Calculated results with some random noise added

[approximate HSE06] alpha-Al2O3 (space group R-3c), zinc in place of one aluminum atom beside titanium replacing an aluminum atom: binding energy (positive if they attract) (between neutral defects) = 3.43 eV